# Approximate values from a learned model (not calculations)

* RbCuPtS3 in P-31m: an ML model of an optimally tuned hybrid with spin-orbit coupling estimated E_gap 1.7 eV
* Y2ZrSc2Te4Se6 in No. 2: ML-HSE06 estimated E_gap 1.0 eV
* Ba3Sr4Ca2Fe6O18 in No. 139: ML-HSE06 estimated E_gap 3.1 eV
* Y2Mn3P4 in P-4m2: ML-HSE06 estimated E_gap 0.0 eV
* TlY15O8F32 in No. 1: ML-DD-RSH-CAM with spin-orbit coupling estimated E_gap 7.2 eV
* Ga4GeO8 in F-43m: ML-HSE06 estimated E_gap 3.9 eV
* Ho3ScRu12C4 in No. 65: ML-HSE06 (remark: 4f levels left out) estimated E_gap 0.0 eV
* C22H16Cl2N6O4 in No. 2: ML-HSE06 estimated E_gap 3.2 eV
* BaSr2O2Te in No. 121: ML-HSE06 estimated E_gap 3.0 eV
* Ca2ZnV2O8 in R-3m: ML-HSE06 estimated E_gap 4.8 eV
* Ba4CePd3O12 in C2/m: ML-DD-r2SCANH with spin-orbit coupling estimated E_gap 3.5 eV
* NiHf11O24 in No. 2: an ML model of an optimally tuned hybrid with spin-orbit coupling estimated E_gap 2.7 eV
* KTa30Zn2Sb4W4 in No. 123: ML-HSE06 estimated E_gap 0.0 eV
* RbBaBiF6 in I-42m: ML-HSE06 estimated E_gap 6.4 eV
* Cs3In2As3 in No. 67: ML-GW (G0W0 from r2SCAN) estimated E_gap 1.6 eV
* La16Ni7Sn8PdSe6S42 in No. 2: ML-HSE06+D3 estimated E_gap 1.8 eV
* TlO2 in No. 139: ML-HSE06 estimated E_gap 0.1 eV
* Nb3O in No. 115: ML-HSE06 estimated E_gap 0.0 eV
* NaAgI2O8 in No. 2: ML-HSE06 estimated E_gap 2.0 eV
* Ba4SrSiGeN6 in No. 9: ML-HSE06 estimated E_gap 2.5 eV
* BaHf6N8 in No. 25: ML-HSE06 estimated E_gap 0.0 eV
* K2V2WO4F9 in No. 8: ML-HSE06 estimated E_gap 3.0 eV
* KPd2Mo3 in No. 166: ML-HSE06 estimated E_gap 0.0 eV
* CaMg2F6 in No. 162: ML-HSE06 estimated E_gap 9.6 eV